* Pt45CoTe32 (Pm): ML-DFT-r2SCAN modulus of elasticity in shear 32.9 GPa
* Al0.1875Ga0.8125As0.875P0.125/Cd0.0625Mg0.9375Se on Ge(110): ML-HSE06+SOC (remark: this method failed a lab check) valence band offset Ev(first layer) − Ev(second layer) 1.59 eV
* Fm-3m TiN(100)/P42/mbc PdSe(001) junction: ML-r2SCAN+rVV10 (remark: this method failed a lab check) work of separation 1.47 J/m^2
* bilayer PdC4N2H8O4: ML-r2SCAN+rVV10 (remark: this method failed a lab check) work of separation 0.399 J/m^2
* KRb2LuO3 (potassium rubidium lutetium oxide) (#12), (131) surface plane: ML-DFT-r2SCAN ionization potential (IP) 2.74 eV
* melt-quenched amorphous Ge49Cu29Al22: ML-DFT-r2SCAN (remark: a learned potential made the glass) formation energy 0.07 eV/atom
* melt-quenched amorphous In53Te47: ML-r2SCAN+rVV10 (remark: a learned potential made the glass) mass per unit volume 5.98 g/cm³
* LiAlGa2SnSb2 (#198), temperature: 300: ML-DFT-r2SCAN mean κ_lat at 300 K with no phonon–isotope scattering (r2SCAN phonon BTE) 4.2 W/m·K
* bilayer ThSe3: ML-r2SCAN+rVV10 (remark: this method failed a lab check) work of separation 0.277 J/m^2
* a-Fe94B3Co3: ML-DFT-r2SCAN (remark: a learned potential made the glass) mass per unit volume 7.61 g/cm³
* Zr5Te4 (I4/m), (110) surface: ML-DFT-r2SCAN energy of oxygen adsorption with the regularized-restored SCAN (r²SCAN) functional -2.02 eV
* Be3As2 (beryllium arsenide) (#115), (001) surface plane, from the bulk band edges: ML-DFT-HSE06 ionization potential (IP) 4.66 eV